Estimated by a model fitted to DFT

{"formula": "fluorite CeO2", "case": "complex of W substituting for Ce and Ca substituting for Ce at nearest-neighbour separation", "xc": "surrogate HSE06", "E_B (neutral) [eV]": 4.71}
{"formula": "monoclinic HfO2", "case": "complex of La in place of one Hf atom and a N interstitial", "xc": "ML-estimated HSE06", "binding energy for La_Hf(-1) + N_i(+2) → La_Hf–N_i(+1) [eV]": 0.92}
{"formula": "GaP", "case": "interstitial Ca, q = +2, zinc-blende", "xc": "ML-predicted r2SCAN", "migration barrier [eV]": 1.46}
{"formula": "hexagonal La2O3", "case": "missing O atom beside a Sn atom occupying a La site", "xc": "estimated HSE06", "remark": "shallow levels aren't counted", "(-1/-2) level measured from the valence band maximum [eV]": 4.51}
{"formula": "Ag", "case": "Ta on the Ag site paired with a Ag vacancy, fcc", "xc": "surrogate r2SCAN", "migration barrier [eV]": 0.64}
{"formula": "zinc-blende GaAs", "case": "Se_As-Si_Ga complex", "xc": "ML-predicted HSE06", "energy lowering upon pairing, Se_As(+1) + Si_Ga(+1) → Se_As–Si_Ga(+2) [eV]": -0.57}
{"formula": "Ga2O3", "sg": "C2/m", "case": "migration of interstitial Ar, β-phase, charge +2", "xc": "ML-predicted HSE06", "diffusion barrier [eV]": 1}
{"formula": "monoclinic ZrO2", "sg": "P21/c", "case": "nearest-neighbour pair of one F atom in place of a host O atom and As at a site normally held by O", "xc": "ML-estimated HSE06", "remark": "shallow levels aren't counted", "transition level above valence band (+2/0) [eV]": 2.27}
{"formula": "sinoite (Si2N2O)", "case": "Mg_Si-N_O pair", "xc": "estimated HSE06", "remark": "shallow levels aren't counted", "thermodynamic 0/-1 level above the valence band [eV]": 1.95}
{"formula": "silicon", "case": "Mg_Si-Sn_Si complex", "xc": "ML-estimated HSE06", "remark": "shallow levels aren't counted", "depth of the -1/-2 level below the CBM [eV]": 0.21}
{"formula": "GaN", "case": "+4 state of Mn in interstitial configuration, wurtzite", "xc": "ML-estimated HSE06", "activation energy for migration [eV]": 1.86}
{"formula": "bixbyite Sc2O3", "case": "K_Sc-Cl_i pair", "xc": "estimated HSE06", "complex binding energy, K_Sc(-2) + Cl_i(0) → K_Sc–Cl_i(-2) [eV]": 0.59}
{"formula": "C", "sg": "Fd-3m", "case": "nearest-neighbor pair of tin on the carbon site and silicon substituting for carbon", "xc": "estimated HSE06", "remark": "shallow levels aren't counted", "+1/0 ionization level above the VBM [eV]": 1.18}
{"formula": "cubic InP", "sg": "F-43m", "case": "Ga at a P site paired with the P vacancy", "xc": "ML-predicted HSE06", "neutral-state association energy [eV]": 1.21}
{"formula": "corundum (Al2O3)", "case": "complex of a missing O atom and a Li interstitial", "xc": "estimated HSE06", "remark": "shallow levels aren't counted", "(+3/+1) level measured from the valence band maximum [eV]": 3.01}
{"formula": "4H-SiC", "sg": "P63mc", "case": "Si occupying one C site in the first coordination shell of the Si monovacancy", "xc": "ML-HSE06", "remark": "shallow levels aren't counted", "transition level below conduction band (-1/-2) [eV]": 0.8}
{"formula": "anatase TiO2", "case": "Si_O with a neighbouring V_O carrying total charge 0", "xc": "estimated HSE06", "diffusion barrier [eV]": 2.35}
{"formula": "CdTe", "sg": "F-43m", "case": "0 state of interstitial Mn atoms, zinc-blende", "xc": "ML-r2SCAN", "kinetic barrier to long-range diffusion [eV]": 0.37}
{"formula": "diamond-cubic Ge", "case": "C_i-Fe_i complex", "xc": "estimated HSE06", "binding energy (positive if they attract) (C_i(0) + Fe_i(+1) → C_i–Fe_i(+1)) [eV]": 0.92}
{"formula": "HfZrO4", "sg": "Pc", "case": "first-neighbour pair formed by Al substituting for Zr and Ba on the Hf sublattice, an ordered alloy", "xc": "ML-predicted HSE06", "binding energy of the neutral pair [eV]": 1.51}
{"formula": "In0.5Ga0.5As, with In and Ga in alternate (001) planes (the real alloy is mostly random)", "case": "F replacing an As atom paired with Na at an In site", "xc": "ML-predicted HSE06", "binding energy with pair and constituents neutral [eV]": 3.06}
{"formula": "zinc-blende AlAs", "case": "diffusing Br interstitials in charge state -1", "xc": "estimated r2SCAN", "migration enthalpy [eV]": 1.11}
{"formula": "zinc-blende ZnS", "case": "nearest-neighbor pair of interstitial nitrogen and niobium at a zinc site", "xc": "ML-estimated HSE06", "binding energy (Fermi level at the valence band's top) [eV]": -0.36}
{"formula": "α-quartz SiO2", "sg": "P3221", "case": "Sr_Si-C_i complex", "xc": "ML-HSE06", "binding energy of the pair in charge state +2 [eV]": 3.13}